{"compound": "ScTiCu4In2", "space_group": "P4/mmm", "method": "ML-r²SCAN", "remark": "probably metallic, and in good metals electrons carry most of the heat", "κ_min [W m⁻¹ K⁻¹]": 0.9}
{"compound": "GeSi2N4", "space_group": "P2_1/m", "method": "ML-r2SCAN shifted to the HSE06 gap", "long-wavelength refractive index": 2.0}
{"compound": "MgNi2Sn9", "space_group": "I4_1/amd", "method": "ML-r²SCAN", "DOS at the Fermi level [per eV per atom]": 0.47}
{"compound": "non-crystalline Ti0.64P0.36O2.18", "method": "ML-r2SCAN+rVV10", "remark": "a learned potential made the glass", "cation coordination number (mean)": 4.8}
{"compound": "NiPtBi2", "space_group": "Cmmm", "method": "ML-r2SCAN+rVV10", "product of electrical resistivity ρ and carrier mean free path λ [×10⁻¹⁶ Ω m²]": 13}
{"compound": "Mo2ReIr2B3", "space_group": "P3m1", "method": "ML-r²SCAN", "unscreened Drude plasma frequency ħω_p [eV]": 4.6}
{"compound": "SrNi4C4N4", "space_group": "R-3m", "method": "ML-r²SCAN", "site magnetic moment (max.) [μ_B]": 0.8}
{"compound": "In2Pd6GaSi", "space_group": "C2/m", "method": "ML-r²SCAN", "dip position in the reflection spectrum [nm]": 594}
{"compound": "CsDy2Ag3Te5", "space_group": "Cmcm", "method": "ML-r2SCAN+rVV10", "ZPVE [meV per atom]": 16}
{"compound": "VAg5Zn4", "space_group": "P4/mmm", "method": "ML-r²SCAN", "density of states at the Fermi level [per eV per atom]": 0.29}
{"compound": "Pd4Cu3Nb2", "space_group": "P-3m1", "method": "ML-r²SCAN", "interband part of Im ε(ω) at a photon energy of 2 eV": 24}
{"compound": "HfZr5Si4", "space_group": "P4/m", "method": "ML-r²SCAN", "worst-axis resistivity scaling figure of merit ρ_0 × λ [×10⁻¹⁶ Ω m²]": 18}
{"compound": "Cr2CCu", "space_group": "P4/mmm", "method": "ML-r²SCAN", "reflectance at a wavelength of 550 nm [%]": 52}
{"compound": "Zr3Ni2IrMg3", "space_group": "P-62m", "method": "ML-r²SCAN", "dip position in the reflection spectrum [nm]": 548}
{"compound": "Zn4Se3S", "space_group": "R3m", "system": "point defect Sb_i", "method": "ML-r2SCAN, against HSE06's band edges", "deepest defect transition level, from the nearer of the VBM and CBM [eV]": 1.0}
{"compound": "Mn2Pd8As", "space_group": "Immm", "method": "ML-r²SCAN", "−ε_1/ε_2 at 633 nm": 0.1}
{"compound": "Cs3YV2O8", "space_group": "P-3m1", "method": "ML-r2SCAN+SOC", "SOC-induced spin-splitting parameter α (conduction band) [eV Å]": 0.000}
{"compound": "TaNiAl", "space_group": "F-43m", "method": "ML-r²SCAN", "hydrostatic d coefficient magnitude [pC/N]": 0.0}
{"compound": "Pu2FeB2MoH2", "space_group": "Pnma", "method": "ML-r²SCAN", "worst-axis resistivity scaling figure of merit ρ_0 × λ [×10⁻¹⁶ Ω m²]": 62}
{"compound": "BaAgSeF", "space_group": "Cmme", "method": "ML-r²SCAN", "phonon cut-off frequency ν_max [cm^-1]": 322}
{"compound": "Cd4CaS5", "space_group": "I-4", "method": "ML-r²SCAN", "bulk-to-shear modulus ratio": 4.4}
{"compound": "hexagonal CuS(0001) on a rhombohedral RbErS2(10-14) substrate", "method": "ML-r2SCAN+rVV10", "interface dipole Δ [eV]": 0.8}
{"compound": "BiAl3Te6", "space_group": "P-1", "method": "ML-r2SCAN and r2SCAN+rVV10", "optical index n": 2.9}
{"compound": "SrCa3Lu8O16", "space_group": "P1", "method": "ML-r2SCANh", "cell volume per atom [Å^3/atom]": 14}